Estimated by a model fitted to DFT

compound; space group; system; theory; result
HfZrO4; Pc; Se on O's site next to a vacancy of O, an ordered alloy; ML-estimated HSE06; E_bind for neutral defects (energy released on pairing) 0.59 eV
diamond (carbon); -; interstitial Mn neighboring interstitial vanadium; ML-estimated HSE06; E_bind for Mn_i^+1 + vanadium_i^+1 -> (Mn_i–vanadium_i)^+2 (energy released on pairing) 1.28 eV
sapphire (alumina); -; antisite O on the Al sublattice neighboring a Sn dopant on an Al site; ML-predicted HSE06; E_bind for O_Al^-1 + Sn_Al^+1 -> (O_Al–Sn_Al)^0 (energy released on pairing) 1.24 eV
2H-molybdenum disulfide; -; K dopant on a Mo site neighboring a Mo-site vacancy; ML-HSE06; E_bind for K_Mo^-1 + V_Mo^-1 -> (K_Mo–V_Mo)^-2 (energy released on pairing) 2.56 eV
GaSb (gallium antimonide); -; As dopant on a Ga site neighboring interstitial F; ML-predicted HSE06; E_bind for neutral defects (energy released on pairing) 0.79 eV
3C-silicon carbide; F-43m, no. 216; Cl dopant on a C site neighboring interstitial Be; ML-estimated HSE06; E_bind for Cl_C^+1 + Be_i^+2 + e⁻ -> (Cl_C–Be_i)^+2 (energy released on pairing) 0.7 eV
CuAu-I ordered In0.5Ga0.5As; P-4m2, no. 115; Te dopant on an As site neighboring a Zn dopant on an In site, compositionally ordered alloy; ML-HSE06; E_bind for Fermi energy at mid-gap (energy released on pairing) 0.43 eV
hexagonal La2O3; P-3m1; Si on La's site next to interstitial H; ML-predicted HSE06; E_bind for Fermi energy at mid-gap (energy released on pairing) 0.67 eV